tetragonal zinc scandium copper oxide (Zn2ScCu3O6) [P4/mmm, tetragonal] | ML-r2SCAN | mean electron effective mass: 1.4 electron masses
amorphous La0.72Al0.15Hf0.13O1.565 | ML-r2SCAN with HSE06's shift (remark: a learned potential made the glass; this method failed a lab check) | estimated Tauc gap: 5.2 eV
tetragonal BaHg2InO4F [I4/mcm, tetragonal], H_i center, in the growth that favours it most | ML-r2SCAN with HSE06 band edges (remark: further charges may be stable) | formation energy with Fermi level in mid gap: 0.2 eV
monoclinic sodium thulium indium selenide (Na3Tm2InSe6) [C2/m, monoclinic], Li_Na center, in the growth that favours it most | ML-r2SCAN+rVV10 with HSE06 band edges (remark: further charges may be stable) | formation energy with Fermi level in mid gap: 0.2 eV
orthorhombic strontium calcium nitride (SrCaN) [Pmm2, orthorhombic] | ML-r2SCAN+rVV10 | formation energy: -0.8 eV per atom
I4/mcm Hf2Si(101) on Pm-3m Mg3NF3(100) | ML-r2SCAN+rVV10 with HSE06 band edges (remark: this method failed a lab check) | electron barrier: 1.9 eV
crystalline ZrTiC2/amorphous ZrO2 interface | ML-r2SCAN (remark: a learned potential made the glass) | unrelaxed work of separation: 2.0 J/m²
GaSb(100) covered by CaSi | ML-r2SCAN | interface energy: -0.3 J/m²
cubic Mg2Al2InGaS8 [P-43m, cubic], (100) surface, from the bulk band edges | ML-r2SCAN+rVV10 | ionization potential: 7.1 eV
amorphous As0.48S0.52 | ML-r2SCAN with HSE06's shift (remark: a learned potential made the glass; this method failed a lab check) | estimated Tauc gap: 1.8 eV
Ca3Ag4Ga4 [Immm] | ML-r2SCAN | estimated band gap: 0.0 eV
trigonal NaSr3Gd(AsO4)3F [P-3, trigonal] | ML-r2SCAN and HSE06 | electronic permittivity: 2.8